Machine-learning estimates, not calculations

When Sr3P2O8(01-12) grown on NdN(100) is calculated with estimated r2SCAN+rVV10, the work of separation is 0.9 J/m².